- bilayer AlSiSe: ML-r²SCAN+rVV10 (remark: this method failed a lab check) work of separation 0.24 J/m²
- Al2Re3Sn2 (R3m), neutral Sn vacancy, Sn-rich: ML-r²SCAN formation energy 1.9 eV
- In(SeO3)Cl (Pbca), O interstitial (O(i)), under the most favorable growth conditions for the defect: ML-r²SCAN+rVV10 with HSE06 band edges (remark: further charges may be stable) formation energy with Fermi level in mid gap 2.1 eV
- a-Hf0.48Al0.42Y0.05Ta0.05O1.79: ML-r²SCAN+rVV10 (remark: a learned potential made the glass) density 7.1 g/cm³
- Ag6Mg7 (I4/mmm): ML-r²SCAN shear modulus 29 GPa
- InPt7 (Fm-3m): ML-r²SCAN, quasi-harmonic to first order mean linear thermal expansion at 300 K by r2SCAN 10 10⁻⁶/K
- Ga(010) on a SnO2(101) substrate: ML-r²SCAN+rVV10 (remark: this method failed a lab check) work of separation 1.9 J/m²
- YSi2(001) [I41/amd]/As2S3(010) [P21/c] stack: ML-r²SCAN+rVV10 (remark: this method failed a lab check) work of separation 0.5 J/m²
- Ca27Mn4HgO32 (Cmmm): ML-r²SCAN+U formation energy -3.0 eV per atom
- Ba2Zn4Ge3Bi (P-4m2): ML-r²SCAN shear modulus 30 GPa
- Ga0.5Al0.5As/Si0.09375Ge0.875Sn0.03125 interface grown on AlAs0.66Sb0.34(110): ML-HSE06 with spin–orbit coupling (remark: this method failed a lab check) electron barrier from the first layer into the second -0.5 eV
- Pt(110) [Fm-3m]/AlInN2(010) [Pmc21] [wurtzite (10-10)] contact: ML-r²SCAN+rVV10 with HSE06 band edges (remark: this method failed a lab check) electron barrier 1.1 eV
- ZnTl in contact with amorphous Al2O3: ML-r²SCAN (remark: a learned potential made the glass; this method failed a lab check) effective work function 3.8 eV
- Ca2MgZn2(011) (Immm): ML-r²SCAN surface energy 0.7 J/m²
- RaIrGa4 (Pmma): ML-r²SCAN bulk modulus 58 GPa
- amorphous Si96Ti4 oxide: an ML model of a learned potential density 2.2 g/cm³